Learned estimates of DFT results for materials that may not exist (not simulated directly).

ML-r²SCAN+rVV10 predicts that the interface between Sb(0001) and Sn-terminated SrSnO3(010) (remark: this method failed a lab check) has an ideal work of separation of 0.61 J/m². ML-r²SCAN+rVV10 gives TiAl(101) on AlN(10−10) (wurtzite structure) (remark: this method failed a lab check) an ideal work of separation of 2.56 J/m². ML-r²SCAN+rVV10 gives the interface between TiAl(101) and diamond-structured C(111) (remark: this method failed a lab check) an ideal work of separation of 2.14 J/m². ML-r²SCAN+rVV10 predicts that the interface between Pb(111) and N-terminated Ta2N(0001) (remark: this method failed a lab check) has an ideal work of separation of 0.81 J/m². ML-r²SCAN+rVV10 predicts that Pt(111) on Al-ended Nb2AlC(0001) (211 MAX structure) (remark: this method failed a lab check) has an ideal work of separation of 4.99 J/m². ML-r²SCAN+rVV10 gives Mo(110) on LiGaO2(010) (β-NaFeO2 structure) (remark: this method failed a lab check) an ideal work of separation of 2.11 J/m². ML-r²SCAN+rVV10 gives the interface between Os(0001) and HfSiO4(100) (remark: this method failed a lab check) an ideal work of separation of 1.14 J/m². ML-r²SCAN+rVV10 gives the interface between Re(0001) and SrVO3(110) (remark: this method failed a lab check) an ideal work of separation of 1.76 J/m². ML-r²SCAN+rVV10 gives the interface between Ir(001) and TaN-terminated Ta2N(−12−11) (remark: this method failed a lab check) an ideal work of separation of 5.68 J/m². ML-r²SCAN+rVV10 predicts that the interface between Na(110) and LiCl(110) (remark: this method failed a lab check) has an ideal work of separation of 0.27 J/m². ML-r²SCAN+rVV10 gives the interface between Cu(001) and MgO(110) (remark: this method failed a lab check) an ideal work of separation of 1.79 J/m². ML-r²SCAN+rVV10 predicts that the interface between Ir(111) and SrF2(111) (remark: this method failed a lab check) has an ideal work of separation of 0.54 J/m².